Estimated by a model fitted to DFT

- polar orthorhombic hafnium(IV) oxide (space group No. 29), Sc–Be complex (Sc_Hf–Be_Hf): ML-HSE06 binding energy of the complex (EF at midgap, positive means attraction) -0.18 eV
- 4H-carborundum (space group No. 186), H–Te complex (H_i–Te_Si): ML-estimated HSE06 binding energy of the complex (Te_Si^{×} + H_i′ -> (Te_Si-H_i)′, positive means attraction) 0.52 eV